tetragonal CaTiSn6 (P4/mmm) by ML-r²SCAN -> density 6.59 g/cm³
LiCo2C10 (Cm) by ML-r²SCAN -> density 3.27 g/cm³
rhombohedral TaSnTe2 (R-3m) by ML-r²SCAN -> density 8.17 g/cm³
tetragonal Ge4Co5Al (P4/mmm) by ML-r²SCAN -> density 8.47 g/cm³
orthorhombic CsLaTeBr2 (Cmcm) by ML-r2SCAN+rVV10 -> density 4.46 g/cm³
cubic Ni11C5 (Pm-3m) by ML-r²SCAN -> density 7.89 g/cm³
orthorhombic Na3Ni7B6O24 (Amm2) by ML-HSE06 -> density 3.78 g/cm³
Sc2MgAlC (P4/mmm) by ML-r²SCAN -> density 2.91 g/cm³
trigonal Cs3Li2CuF9 (P-3m1) by ML-r²SCAN -> density 4.72 g/cm³
tetragonal RuCu2Ga7 (P4/mnc) by ML-r²SCAN -> density 7.66 g/cm³
CaSn(HfO3)2 (R-3) by ML-r²SCAN -> density 6.92 g/cm³
orthorhombic Ba2Al3Pd (Fmmm) by ML-r²SCAN -> density 4.30 g/cm³